Values estimated by a neural network for known or invented materials:

Ni on the As site in SbAs3Se6 (P21/m) (growth conditions giving the lowest defect formation energy) was studied in ML-r2SCAN+rVV10 with HSE06 band edges (remark: further charges may be stable), where its formation energy with Fermi level in mid gap equals 0.5 eV. Within ML-r2SCAN+rVV10 with HSE06 band edges, a H vacancy defect in TlF3·H2O (C2/m) (growth conditions giving the lowest defect formation energy) (remark: further charges may be stable) is found to have a formation energy with Fermi level in mid gap of 1.8 eV.